Estimates for ideal, clean interfaces

I-42d CuGaSe2(101) on F-43m BeTe(110) by ML-estimated r2SCAN+rVV10 -> W_sep 0.33 J/m²